Task: estimate the ML-r2SCAN+rVV10 result for Sr5SbAsS2 (space group Fddd).
Answer: predicted least direct gap with spin-orbit coupling 1.01 eV